Estimates from a network trained on simulations for possibly hypothetical materials.

According to an ML model of a dielectric-dependent hybrid + spin-orbit coupling, a BaTiO3/LaGaO3 heterostructure, (001) orientation, at the in-plane lattice constant of PrScO3 (remark: this method failed a lab check) has a VBO (BaTiO3 − LaGaO3) of 0.32 eV. According to an ML model of a dielectric-dependent hybrid + spin-orbit coupling, a SrGeO3/LaScO3 heterostructure, (001) orientation, at the in-plane lattice constant of Sr0.5Ca0.5HfO3 (remark: this method failed a lab check) has a VBO (SrGeO3 − LaScO3) of 0.17 eV. At the ML model of a dielectric-dependent hybrid + spin-orbit coupling level, PbTiO3/SrZr0.5Sn0.5O3 on KNbO3(001) (remark: this method failed a lab check) shows a VBO (PbTiO3 − SrZr0.5Sn0.5O3) of 1.74 eV. At the ML model of a dielectric-dependent hybrid + spin-orbit coupling level, a SrSnxTi1−xO3 (x = 0.5)/Sr0.5Pb0.5Sn0.75Ti0.25O3 heterostructure, (001) orientation, at the in-plane lattice constant of BiScO3 (remark: this method failed a lab check) shows a VBO (SrSn0.5Ti0.5O3 − Sr0.5Pb0.5Sn0.75Ti0.25O3) of -0.90 eV. According to an ML model of a dielectric-dependent hybrid + spin-orbit coupling, a KTaxSb1−xO3 (x = 0.25)/BaxSr1−xTiO3 (x = 0.5) heterostructure, (001) orientation, at the in-plane lattice constant of SrTiO3 (remark: this method failed a lab check) has a VBO (KTa0.25Sb0.75O3 − Ba0.5Sr0.5TiO3) of -1.04 eV. According to an ML model of a dielectric-dependent hybrid + spin-orbit coupling, a KTaxSb1−xO3 (x = 0.5)/NaSbO3 heterostructure, (001) orientation, at the in-plane lattice constant of SrTiO3 (remark: this method failed a lab check) has a VBO (KTa0.5Sb0.5O3 − NaSbO3) of 0.14 eV. According to an ML model of a dielectric-dependent hybrid + spin-orbit coupling, β-Al0.75In0.25GaO3/β-Al0.5Ga1.5O3 on β-Al0.25Ga1.75O3(010) (remark: this method failed a lab check) has a VBO (β-Al0.75In0.25GaO3 − β-Al0.5Ga1.5O3) of -0.04 eV. According to an ML model of a dielectric-dependent hybrid + spin-orbit coupling, a β-Al1.25In0.25Ga0.5O3/β-(AlxGa1−x)2O3 (x = 0.625) heterostructure, (−201) orientation, at the in-plane lattice constant of β-Al1.25Ga0.75O3 (remark: this method failed a lab check) has a VBO (β-Al1.25In0.25Ga0.5O3 − β-Al1.25Ga0.75O3) of 0.27 eV. According to an ML model of a dielectric-dependent hybrid + spin-orbit coupling, a KSbO3/BaHfxGe1−xO3 (x = 0.25) heterostructure, (001) orientation, at the in-plane lattice constant of LaAl0.75Ga0.25O3 (remark: this method failed a lab check) has a VBO (KSbO3 − BaHf0.25Ge0.75O3) of -0.54 eV. According to an ML model of a dielectric-dependent hybrid + spin-orbit coupling, a SrHfO3/KTaO3 heterostructure, (001) orientation, at the in-plane lattice constant of NdGaO3 (remark: this method failed a lab check) has a VBO (SrHfO3 − KTaO3) of 0.00 eV. At the ML model of a dielectric-dependent hybrid + spin-orbit coupling level, a PbHfO3/KTaxSb1−xO3 (x = 0.75) heterostructure, (001) orientation, at the in-plane lattice constant of PbHfO3 (remark: this method failed a lab check) shows a VBO (PbHfO3 − KTa0.75Sb0.25O3) of 0.90 eV. At the ML model of a dielectric-dependent hybrid + spin-orbit coupling level, a KTaO3/PbGeO3 heterostructure, (001) orientation, at the in-plane lattice constant of CaTiO3 (remark: this method failed a lab check) shows a VBO (KTaO3 − PbGeO3) of -1.15 eV.